Estimates from a network trained on simulations for materials that may not exist (not simulated directly).

ML-r²SCAN gives ZrAlScCaO6 (space group Pna21) a predicted band-gap energy of 4.91 eV.
ML-r2SCAN+rVV10 predicts that cubic carbon (111) grown on tetragonal zinc cyanamide (110) (remark: this method failed a lab check) has a work of separation per unit area of 1.69 J m-2.